ML-RPBE predicts that the (110) surface of FeY2Te4 (C2/m) has an energy of hydrogen adsorption with the revised Perdew–Burke–Ernzerhof (RPBE) functional of 0.43 eV.

ML-RPBE gives Ho₄SiTe₃ (101̄) (P2/c) an energy of nitrogen adsorption with the revised Perdew–Burke–Ernzerhof (RPBE) functional of -0.89 eV.

ML-DFT (r2SCAN) gives KGdC₂O₆ (0001) (R3̄) an adsorption energy of CO calculated with the r²SCAN functional of -0.23 eV.

ML-RPBE gives Ir₂NbHf (101) (P4/mmm) an energy of hydrogen adsorption with the revised Perdew–Burke–Ernzerhof (RPBE) functional of -0.62 eV.

ML-DFT (r2SCAN) gives Bi₂V₂TiC₂ (112̄0) (P6₃/mmc) a r²SCAN ΔE_ads(H) of -0.63 eV.

an ML model of the study of adsorption in HSE06+D4 (starting from r²SCAN's structures) gives the (100) surface of La3Co3Al (Cmcm) a H* adsorption energy ΔE_ads (hybrid DFT, HSE06+D4) of -0.92 eV.

ML-DFT (r2SCAN) gives AlCr₅Nb₆ (130) (Immm) an adsorption energy of OH calculated with the r²SCAN functional of -2.10 eV.

ML-DFT (r2SCAN) predicts that the (0001) surface of Pt2Te3 (R-3m) has a r²SCAN ΔE_ads(F) of 0.89 eV.